Properties predicted by machine learning (not simulated directly)

- C15H17Cl2NO2 [No. 2]: ML-r2SCAN estimated band gap 3.29 eV